| compound | space group | theory | result |
|---|---|---|---|
| Au₄In₃ | Im-3m | ML-r²SCAN | reflectance (650 nm) 80.7 % |
| Mg₆Ge₂Si | P4/mmm | ML-r²SCAN | isochoric specific heat at 298 K 0.649 J/(g K) |